ML estimates.

[ML-r²SCAN+rVV10] 72.6SiO2–21Y2O3–6.4B2O3 glass (mol%) (remark: a learned potential made the glass): tensile modulus = 78 GPa
[ML-r2SCAN meta-GGA] 42.9Nb2O5–37.1SiO2–20TeO2 glass (mol%) (remark: a learned potential made the glass): ε_s = 15.6